Approximate values from a learned model for possibly hypothetical materials (not simulated directly)

Crystal; Functional; Remark; Tensile modulus [GPa]
amorphous Hf52Si18Mo17Mg13 oxide; ML-r2SCAN+rVV10; a learned potential made the glass; 105
a-Al0.61Si0.39OxNy (N/(N+O) = 0.58); ML-r2SCAN+rVV10; a learned potential made the glass; 199
amorphous Si48B25Mg18P9 oxide; ML-r2SCAN+rVV10; a learned potential made the glass; 58
a-Nb0.66B0.34O2.16; ML-r2SCAN+rVV10; a learned potential made the glass; 58
a-Mg0.48Si0.39K0.07La0.06O1.385; ML-r2SCAN+rVV10; a learned potential made the glass; 88
a-In5S78Sn13Te4; ML-r2SCAN+rVV10; a learned potential made the glass; 18.6
amorphous Mo88In12 oxide; ML-r2SCAN+rVV10; a learned potential made the glass; 42.7
a-Al64C23H13 (ρ = 1.921 g/cm³); ML-r2SCAN+rVV10; a learned potential made the glass; 99
a-Nb0.52Zr0.26Ta0.22O2.37; ML-r2SCAN+rVV10; a learned potential made the glass; 86
a-Ti0.72Hf0.28O2; ML-r2SCAN+rVV10; a learned potential made the glass; 131
amorphous Nb40Zr30Bi30 oxide; ML-r2SCAN+rVV10; a learned potential made the glass; 79
amorphous Al42Ag10Te33S15; ML-r2SCAN+rVV10; a learned potential made the glass; 45.9
a-La4Si17Te79; ML-r2SCAN+rVV10; a learned potential made the glass; 17.8
amorphous Hf70Al16Zr7La7 oxide; ML-r2SCAN+rVV10; a learned potential made the glass; 142
a-Ba0.41Hf0.38Nb0.21O1.695; ML-r2SCAN+rVV10; a learned potential made the glass; 65
a-Zr0.67Al0.19Y0.14OxNy (N/(N+O) = 0.85); ML-r2SCAN+rVV10; a learned potential made the glass; 151
amorphous B6Fe83Mo11 alloy; ML-r2SCAN; "a learned potential made the glass; the modulus is about 15% above a fully relaxed glass's"; 150
amorphous Si42Al41Li17 oxide; ML-r2SCAN+rVV10; a learned potential made the glass; 87
a-Si0.43Mg0.38B0.19OxNy (N/(N+O) = 0.33); ML-r2SCAN+rVV10; a learned potential made the glass; 117
a-Zr0.38Ta0.36Al0.26O2.05; ML-r2SCAN+rVV10; a learned potential made the glass; 120
amorphous Sn38Ga32Si30 oxide; ML-r2SCAN+rVV10; a learned potential made the glass; 97
a-Al0.55Ge0.22W0.23O1.955; ML-r2SCAN+rVV10; a learned potential made the glass; 80
a-In74Sb6Se20; ML-r2SCAN+rVV10; a learned potential made the glass; 38.9
amorphous C43Si57 at 1.960 g/cm³; ML-r2SCAN+rVV10; a learned potential made the glass; 111
a-Sb6Se4Si90; ML-r2SCAN+rVV10; a learned potential made the glass; 90
a-Te0.79Li0.21OxNy (N/(N+O) = 0.57); ML-r2SCAN+rVV10; a learned potential made the glass; 38.2
a-Ag16Te84; ML-r2SCAN+rVV10; a learned potential made the glass; 26.6
a-O12Si88 (ρ = 2.385 g/cm³); ML-r2SCAN+rVV10; a learned potential made the glass; 115
a-W0.78Zr0.22OxNy (N/(N+O) = 0.66); ML-r2SCAN+rVV10; a learned potential made the glass; 129
a-H0.41C0.37B0.16N0.06 (ρ = 2.228 g/cm³); ML-r2SCAN+rVV10; a learned potential made the glass; 250
amorphous In37Ga34Si15Ta14 oxide; ML-r2SCAN+rVV10; a learned potential made the glass; 99
amorphous C31N38Si12H19 at 2.138 g/cm³; ML-r2SCAN+rVV10; a learned potential made the glass; 117